# Values estimated by a neural network for materials that may not exist

When rhombohedral Ba<sub>2</sub>Pd<sub>6</sub>BiPt (space group R-3m) is calculated with ML-r²SCAN, the optical dielectric constant (real part, 633 nm) is 0.1.

When orthorhombic Ba<sub>4</sub>ZnSn<sub>2</sub>N<sub>6</sub> (space group Fddd) is calculated with ML-r²SCAN, the optical anisotropy Δn is 0.101.

We ran ML-r²SCAN on tetragonal Nb<sub>6</sub>CrRu (space group I4/mmm) and found that its imaginary dielectric function ε<sub>2</sub> (interband only) at 0.75 eV is 62.

We ran ML-r2SCAN with spin–orbit coupling on monoclinic Fr<sub>2</sub>SrLa<sub>2</sub>Mg<sub>3</sub>Cl<sub>16</sub> (space group Pm) and found that its valence-band spin-splitting energy is 0.29 meV.